Approximate values from a learned model for known or invented materials

Ca8CuMn3Si8O28 (P-4, No. 81) by ML-HSE06 → estimated band gap 2.74 eV
Mg2NbCuPO8 (C2/c, No. 15) by ML-HSE06 → estimated band gap 3.90 eV
Li6Pu2Th2NpUTe12 (I4mm) by ML-HSE06 → estimated band gap 0.22 eV
Ga2Hf4O11 (P-1, No. 2) by ML-DD-RSH-CAM with spin-orbit coupling → estimated band gap 6.78 eV
Ni2O(PO4) (Pnma, No. 62) by ML-HSE06 → estimated band gap 0.57 eV
Cd6As4P2O21 (Cmcm) by ML-G0W0 with spin-orbit coupling → estimated band gap 4.58 eV
AcCoSbN (P4/nmm, No. 129) by ML-HSE06 → estimated band gap 0.00 eV
CsTa3O6(SeO3)2 (P-3m1) by ML-DD-r2SCANH with spin-orbit coupling → estimated band gap 5.33 eV
V2Mo2O11 (P-1, No. 2) by ML-HSE06 → estimated band gap 2.52 eV
Bi14CrO24 (R-3c, No. 167) by ML-G0W0 with spin-orbit coupling → estimated band gap 2.48 eV
NaYbMo2O8 (P-1) by ML-DD-RSH-CAM with spin-orbit coupling → estimated band gap 6.13 eV
V21InSn8Te3S42 (Pmn21, No. 31) by ML-HSE06 → estimated band gap 0.86 eV